Estimated by a model fitted to DFT

| formula | theory | work per unit area to separate the interface into two free surfaces [J m-2] |
|---|---|---|
| Fm-3m Pb(111) on Pm-3n Nb3Pt(111) | ML-estimated r2SCAN+rVV10 | 2.59 |
| tetragonal MgH2 (110)/cubic AlSb (100) junction | ML-estimated r2SCAN+rVV10 | 0.94 |